Values estimated by a neural network (not first-principles results).

compound; symmetry; theory; result
RbAl6TlAg2Pb3Cl28; I222; ML-r2SCAN+rVV10; hole effective mass mp* 11.6 m_e
Rb3Ba2PaSe2S4(11-1); C2; ML-r2SCAN+rVV10; surface energy per unit area 0.46 J m-2